Estimates for ideal, clean interfaces

{"compound": "Y-terminated YB2(0001)/Ga(010) interface", "method": "ML-estimated r2SCAN+rVV10", "remark": "this method has passed no lab check, and failed one on pairs that react", "work of separation [J/m²]": 2.59}
{"compound": "Im-3m Ta(110) on Pm-3m ScPt3(100)", "method": "ML-estimated r2SCAN+rVV10", "work of separation [J/m²]": 6.07}
{"compound": "CuAu-type NbIr(100) with an orthorhombic CoGe2(201) overlayer", "method": "ML-estimated r2SCAN+rVV10", "work of separation [J/m²]": 4.04}
{"compound": "cubic LaSe(100) with a body-centered cubic K(100) overlayer", "method": "ML-estimated r2SCAN+rVV10", "work of separation [J/m²]": 0.29}
{"compound": "tetragonal Ga2AsP(001) [zincblende (100)] with a cubic Cu3NbSe4(100) overlayer", "method": "ML-estimated r2SCAN+rVV10", "work of separation [J/m²]": 0.89}
{"compound": "tetragonal MoSi2(101) with a hexagonal MgB2(10-11) overlayer", "method": "ML-estimated r2SCAN+rVV10", "work of separation [J/m²]": 3.97}
{"compound": "TiAl-terminated Ti3AlN(111)/NiAl(110) interface", "method": "ML-estimated r2SCAN+rVV10", "remark": "this method has passed no lab check, and failed one on pairs that react", "work of separation [J/m²]": 3.74}
{"compound": "tetragonal Ga2Te5(100) with a hexagonal Sc5Si3(0001) overlayer", "method": "ML-estimated r2SCAN+rVV10", "remark": "this method failed a lab check: work of separation", "work of separation [J/m²]": 2.35}
{"compound": "orthorhombic Sb2Se3(101) with a tetragonal PrOCl(001) overlayer", "method": "ML-estimated r2SCAN+rVV10", "work of separation [J/m²]": 0.25}
{"compound": "cubic Ir(111) with a tetragonal Hf2Ge(112) overlayer", "method": "ML-estimated r2SCAN+rVV10", "work of separation [J/m²]": 4.85}
{"compound": "tetragonal CoPt(001) with a tetragonal Mo3B2(100) overlayer", "method": "ML-estimated r2SCAN+rVV10", "work of separation [J/m²]": 5.15}
{"compound": "P4/mbm V3B2(100) on Fm-3m ErAs(100)", "method": "ML-estimated r2SCAN+rVV10", "work of separation [J/m²]": 2.79}
{"compound": "Pbcn W2C(111) on Im-3m Mo(110)", "method": "ML-estimated r2SCAN+rVV10", "work of separation [J/m²]": 5.07}
{"compound": "cubic PtAl(110) with a hexagonal Ti3Se4(10-10) overlayer", "method": "ML-estimated r2SCAN+rVV10", "work of separation [J/m²]": 1.88}
{"compound": "Fm-3m TaC(100) on Fm-3m Co2MnGe(100)", "method": "ML-estimated r2SCAN+rVV10", "work of separation [J/m²]": 3.52}
{"compound": "cubic Nb3Pt(111) with a hexagonal Mg(0001) overlayer", "method": "ML-estimated r2SCAN+rVV10", "work of separation [J/m²]": 2.54}